Surrogate-model predictions for known or invented materials (not calculations).

We ran ML-r²SCAN with hybrid band edges on amorphous Ca0.9Ti0.1O1.1 on GaN (remark: a learned potential made the glass; this method failed a lab check) and found that its conduction band discontinuity (Ca0.9Ti0.1O1.1 minus GaN) is 1.3 eV.
When Au(001) on Mo-ended Mo2B(001) (CuAl2 structure) is calculated with ML-r²SCAN+rVV10 (remark: this method failed a lab check), the W_sep is 3.9 J m⁻².
When cubic ordered Mg0.125Zn0.875Se in F-43m is calculated with ML-HSE06, the predicted energy band gap is 2.5 eV.
We ran ML-r²SCAN on tetragonal Er2TeO6 in P42/mnm and found that its mean κ_lat at 300 K with no phonon–isotope scattering (r2SCAN phonon BTE) is 13 W m-1 K-1.
We ran ML-r²SCAN+rVV10 on iridium(111) in contact with rock salt-type niobium carbide (110) (remark: this method failed a lab check) and found that its W_sep is 4.9 J m⁻².
We ran ML-r²SCAN+rVV10 on CuPd(110) on SiC(10−10) (4H structure) (remark: this method failed a lab check) and found that its W_sep is 3.2 J m⁻².
We ran ML-r²SCAN on amorphous ZrO2–PbO–GeO2 (65 mol% ZrO2, 28 mol% PbO, 7 mol% GeO2) (remark: a learned potential made the glass) and found that its low-frequency dielectric constant is 22.
When monoclinic W3Hf5O19 in C2 is calculated with ML-r²SCAN, the hole effective mass is 5 m_0.
We ran ML-r²SCAN+rVV10 on orthorhombic TeH8SN2O5 in Pnma and found that its shear modulus μ is 13 GPa.
When glassy Si0.61B0.26La0.13OxNy (N/(N+O) = 0.17) is calculated with ML-r²SCAN with HSE06's shift (remark: a learned potential made the glass; this method failed a lab check), the predicted Eg (Tauc) is 5.7 eV.
When melt-quenched amorphous Al61B7Ta32 is calculated with ML-r²SCAN (remark: a learned potential made the glass), the density (d) is 7.9 g/cc.
When the (001) surface of Ba2Mn(PO4)2 in P21/c (from the bulk band edges) is calculated with ML-HSE06, the valence band maximum below the vacuum level is 5.3 eV.
When MgNiRuAl in F-43m is calculated with ML-r²SCAN, the ΔEf is -0.4 eV/atom.
We ran ML-r²SCAN on triclinic Sc5N2Br9 in P-1 and found that its hole effective mass is 3.1 m_0.
We ran ML-r²SCAN with HSE06 band edges on a lanthanum monosulfide contact on aluminum phosphide (110) (remark: this method failed a lab check) and found that its Schottky barrier to the conduction band is 0.8 eV.
When the (001) surface of ScTa2N in P4/nmm is calculated with an ML model of the study of adsorption in HSE06+D4 (starting from r²SCAN's structures), the E_ads(O) from HSE06+D4 is -0.7 eV.
We ran ML-r²SCAN and r²SCAN+rVV10 on InAl2Sb3 in Cc and found that its total (electronic + ionic) dielectric constant is 13.
When the Pnnm ruthenium diphosphide (010)/F-43m beryllium telluride (110) heterojunction is calculated with ML-r²SCAN+rVV10 with HSE06 band edges, the valence-band offset (RuP2 minus BeTe) is -0.4 eV.
When I4/mcm Fe2B(001) on Pmc21 AlInN2(010) [wurtzite (10-10)] is calculated with ML-r²SCAN+rVV10 with HSE06 band edges (remark: this method failed a lab check), the Schottky barrier to the conduction band is 0.5 eV.
When rhenium(0001) in contact with Sr-terminated orthorhombic perovskite-type strontium hafnate (101) is calculated with ML-r²SCAN+rVV10 with HSE06 band edges, the Schottky barrier to the conduction band is 2.3 eV.
When glassy Zr0.66Mg0.34OxNy (N/(N+O) = 0.14) is calculated with ML-r²SCAN+rVV10 (remark: a learned potential made the glass), the formation energy per atom (E_form) is -3.2 eV/atom.
When a (001)-oriented surface of monoclinic Sb3S4 in C2/m is calculated with ML-r²SCAN, the vacuum work function is 4.7 eV.
When a neutral vacant oxygen site in rhombohedral V3TiO6 in R3 (in the oxygen-rich limit) is calculated with ML-r²SCAN, the E_form is 5.9 eV.
When bismuth telluride monolayer supported on tin(100) is calculated with ML-r²SCAN+rVV10, the energy per unit area to separate the interface into unrelaxed slabs is 0.4 J m⁻².